Estimates from a network trained on simulations:

Within ML-r2SCAN with HSE06's shift, amorphous Si59Ni23La14Ca4 oxide (remark: a learned potential made the glass; this method failed a lab check) is found to have a predicted Tauc gap energy ET of 5.67 eV. The (010) facet of triclinic K14O24Pb17 in P1, #1 was studied in ML-r2SCAN, where its E_surf equals 0.35 J m-2.